About these data: all values are estimated by a machine-learned model of the named method and are neither calculated nor measured. Some random noise has been added.

ML-estimated HSE06 puts the pair stabilization energy (energy saved by combining two neutral defects into a neutral complex) for the 1NN complex of the Ta_Ga substitutional defect with a vacancy on the Ga sublattice in GaAs (F-43m) at about 1.61 eV.
For the defect-pair binding energy for Bi on the N sublattice and Be occupying one Al site side by side in AlN (remark: all defects neutral), the ML-estimated HSE06 value is 2.3 eV.
The short answer is that the ML-estimated HSE06 defect-pair binding energy (all species neutral, positive for attraction) for the first-neighbour pair formed by an added Cu atom on top of the layer and the P_Mo substitutional defect in monolayer MoTe2 is about 2.7 eV.
Question: For wurtzite ZnO with a single Si atom replacing O sitting right next to Hf at an interstitial site (remark: all defects neutral), what is the pairwise binding energy in ML-estimated HSE06? Answer: 2.94 eV.
The ML-estimated HSE06 number for the pair binding strength (energy by which the neutral pair lies below its separate neutral constituents) of Al2O3 (R-3c) with Zn at an interstitial site sitting right next to interstitial Nb is about -0.18 eV.
For the Ge_Ti substitutional defect directly beside Al on the Ti sublattice in anatase TiO2, the ML-estimated HSE06 neutral-pair binding energy is 0.4 eV.
Using ML-estimated HSE06, we find that the neutral-pair binding energy (positive when the pair is more stable than its separate neutral parts) for a single As atom replacing O next to Ru on the Be sublattice in wurtzite BeO is 6.49 eV.
Here the binding energy (separated minus paired, all defects neutral) for interstitial Ag trapped at a vacancy on the Al sublattice in α-Al2O3 is given by ML-estimated HSE06 as about 10.9 eV.
The ML-estimated HSE06 value of the pair stabilization energy (energy saved by combining two neutral defects into a neutral complex) for a pair of adjacent defects in monolayer WSe2 comprising a vacancy on the W sublattice and an extra O atom on the monolayer is about 0.7 eV.
With ML-estimated HSE06, the pair stabilization energy (energy saved by combining two neutral defects into a neutral complex) for As at a site normally held by Ce immediately neighbouring one P atom in place of a host O atom in fluorite CeO2 is 6.2 eV.
As for Ag occupying one Si site with Sn on the Si sublattice as its nearest neighbour in Si3N4 (P63/m), the pair binding energy (energy of the isolated neutral defects minus that of the neutral pair) with ML-estimated HSE06 comes out at 0.0 eV.
